Estimates, from a fitted model

# ML-estimated lattice constant c [Å]; ML-estimated polycrystalline Young's modulus [gigapascals]; ML-estimated Debye temperature [K]; ML-estimated incompressibility [GPa]; ML-estimated thermal conductivity κ [W/(m K)]
SrNaH3Pt (space group P63/mmc, no. 194): 7.44, 64, 283, 39.3, 2.1
CaYbF (space group P-62m, no. 189): 7.07, 57, 247, 42.0, 4.9
YZn2Fe3O8 (space group P4/mmm, no. 123): 12.19, 182, 517, 167, 4.9
Cs4HgI6 (space group P4nc, no. 104): 11.19, 12.0, 84.4, 9.9, 0.35
TlAs12P4Se12Br (space group P31c, no. 159): 14.04, 24.0, 164, 18.3, 0.70
GeHoRu (space group P4/nmm): 4.605, 158, 294, 129, 8
ZrPt2 (space group I4/mmm, no. 139): 8.85, 168, 243, 196, 20
KLu0.05Sc0.95S2 (space group R-3m, no. 166): 24.57, 83, 369, 54, 3.6